ML estimates for materials that may not exist (not first-principles results).

Y₉Sn₃Ge₂Mo₂N₈ (#35) / ML-r2SCAN / resistivity ρ at 300 K: 65 μΩ cm
V₃FeAg₄TeS₉ (#164) / ML-r2SCAN / resistivity ρ at 300 K: 147 μΩ cm
CrAu₅ (#189) / ML-PBEsol / resistivity ρ at 300 K: 11.7 μΩ cm
Ti₄Pt₃Be₅ (#38) / ML-r2SCAN / resistivity ρ at 300 K: 52 μΩ cm
ZrZnSiAs (P4/nmm) / ML-r2SCAN / resistivity ρ at 300 K: 20.4 μΩ cm
Ti4WN4 (I4/m) / ML-PBEsol / resistivity ρ at 300 K: 28.4 μΩ cm
PrTi2Si2C (P4/mmm) / ML-PBEsol / resistivity ρ at 300 K: 38.2 μΩ cm
Ru₂Cu (#139) / ML-r2SCAN / resistivity ρ at 300 K: 11.8 μΩ cm
Sc₅Ge₄ (#64) / ML-r2SCAN / resistivity ρ at 300 K: 63 μΩ cm
Nd₂SeS (#14) / ML-r2SCAN / resistivity ρ at 300 K: 38.6 μΩ cm
YLaP (#187) / ML-r2SCAN / resistivity ρ at 300 K: 87 μΩ cm
TiIrGe (Ima2) / ML-PBEsol / resistivity ρ at 300 K: 225 μΩ cm